compound, space group, system, method, remark, (0/-) charge transition level above the VBM [eV]
Cs2C2O4, "P21/c, monoclinic", P at the O position, ML-r²SCAN with HSE06 band edges, further charges may be stable, 3.18